Surrogate-model predictions

Crystal, System, Method, Remark, Result
m-HfO2, Mg on the Hf sublattice adjacent to the I-on-O substitution, ML-HSE06, -, binding energy (positive if they attract) (I_O(-1) + Mg_Hf(-2) → I_O–Mg_Hf(-3)) 0.8 eV
zinc-blende SiC, Ag_C substitutional defect paired with Fe at an interstitial site at nearest-neighbour distance, ML-predicted HSE06, shallow levels aren't counted, thermodynamic 0/-1 level above the valence band 1.67 eV